Surrogate-model predictions

Calculations on Hf_i diffusion in gallium antimonide (GaSb) (+2 charge state) with ML-HSE06 hybrid DFT yield a migration barrier of 1.55 eV.

With ML-estimated r2SCAN meta-GGA, we obtain for Cr_i diffusion in 3C-silicon carbide (neutral) a migration barrier of 3.21 eV.

With surrogate r2SCAN meta-GGA, we obtain for Lu_i diffusion in rutile tin dioxide (+3 charge state) a migration barrier of 1.11 eV.

With ML-predicted r2SCAN meta-GGA, we obtain for diffusion of the Ru_Zr-V_Zr complex in rock-salt zirconium nitride a migration barrier of 3.76 eV.

With ML-predicted HSE06 hybrid DFT, we obtain for Cl_i diffusion in bulk 2H-tungsten disulfide (-1 charge state) a migration barrier of 1.15 eV.

Calculations on diffusion of the La_Ti-V_Ti complex in C54 titanium disilicide with estimated r2SCAN meta-GGA yield a migration barrier of 4.14 eV.

With estimated r2SCAN meta-GGA, we obtain for Ge_i diffusion in orthorhombic yttrium fluoride (neutral) a migration barrier of 0.76 eV.

With ML-estimated r2SCAN meta-GGA, we obtain for diffusion of the N_P-V_P complex in gallium phosphide (GaP) (+1 charge state) a migration barrier of 2.76 eV.